Read every value below as a machine-learned estimate of what the stated method would give, not as a calculation or measurement. Some random noise has been added.

For the overall cluster binding energy (all species neutral, positive when more stable than the fully separated parts) of the dopant-decorated vacancy PC3V in germanium, ML-HSE06 yields 2.24 eV.
System: the Ga-on-Ge substitution immediately neighbouring a substitutional Zr atom in germanium; functional: ML-HSE06; neutral-state binding energy: 0.07 eV.
In the ML-r2SCAN+rVV10 description of the interface between RuAl(110) and β-YF3-type YF3(001) containing O impurities at 5.7e14 cm⁻² (remark: this method failed a lab check: a work of adhesion's change between two substrates), the relaxed work of separation is about 0.91 J/m2.
Within the ML-HSE06 approximation, the pairwise binding energy for a vacancy on the La sublattice paired with one Ni atom in an interstitial position at nearest-neighbour distance in hexagonal La2O3 (remark: all defects neutral) takes the value about 5.6 eV.
For an interface between VPd3 and SiGe(001) containing a substitutional S atom (remark: an idealized interface), the segregation energy (negative when the best interface site is more stable than a site inside the semiconductor) expected from ML-r2SCAN is -1.8 eV.
At the ML-r2SCAN level, the segregation energy (energy change on moving the dopant from inside the semiconductor to its most stable interface site) for one S atom in place of a host Si atom at an interface site in the Ca5Ge3 (relaxed from COD 1525750)/Si(001) stack (remark: an idealized interface) is -3.2 eV.
The ML-r2SCAN prediction for the solute segregation energy (energy with the dopant at its preferred interface site less that with it in the semiconductor) of the B-on-Si substitution at the Si(001) face beneath a layer of Nb3Pt (remark: an idealized interface) is about -0.9 eV.
